Surrogate-model predictions

estimated HSE06 gives P on Ga's site next to Ti on Ga's site in beta-Ga2O3 (C2/m) a binding energy when E_F lies at the host's own trapped hole's level of -0.5 eV.
surrogate HSE06 predicts that a vacancy left by a missing O atom and a single Ag atom replacing La on neighbouring sites in rhombohedral LaAlO3 has a binding energy when E_F lies at mid-gap of 1.19 eV.
surrogate HSE06 predicts that the 1NN complex of the Mo_Al substitutional defect with As occupying one O site in α-Al2O3 has a neutral complex dissociation energy of 2.56 eV.
surrogate HSE06 gives the Nb_In-Sn_In complex in bixbyite In2O3 a pair binding energy at total charge +3 of -0.63 eV.
ML-HSE06 gives the nearest-neighbour configuration of substitutional Sc on the Ga site and the Mn_i defect in wurtzite GaN a binding energy of the 0 complex of 0.35 eV.
estimated HSE06 predicts that the C_N-P_N pair in w-AlN has a binding energy (positive if they attract) (Fermi level at mid-gap) of 0.07 eV.
surrogate HSE06 gives a nearest-neighbor pair of a Be atom at an interstitial site and a vacant Ti site in rutile (TiO2) a binding energy (positive if they attract) (between neutral defects) of 5.03 eV.
estimated HSE06 gives an extra K atom between lattice sites paired with one Li atom in an interstitial position at nearest-neighbour distance in 4H-SiC a binding energy (positive if they attract) (between neutral defects) of 1.15 eV.
ML-HSE06 predicts that the first-neighbour pair formed by S at a site normally held by O and Ti substituting for Zr in HfZrO4 (Pc) (an ordered alloy) has a reaction energy gain for S_O(+2) + Ti_Zr(0) → S_O–Ti_Zr(+2) of 0.92 eV.
ML-HSE06 gives the Br_O-O_i complex in HfO2 (Pca21) an energy lowering upon pairing, Br_O(-1) + O_i(-2) → Br_O–O_i(-3) of 0.66 eV.
ML-HSE06 gives one Ga atom in place of a host N atom as a nearest neighbour of one Hf atom in place of a host B atom in c-BN a binding energy associated with Ga_N(-1) + Hf_B(+1) → Ga_N–Hf_B(0) of 1.89 eV.
ML-estimated HSE06 gives the nearest-neighbour pair of Hf at a site normally held by Zn and the Ag_Zn substitutional defect in wurtzite ZnO (P63mc) a reaction energy gain for Ag_Zn(0) + Hf_Zn(+2) → Ag_Zn–Hf_Zn(+2) of 0.25 eV.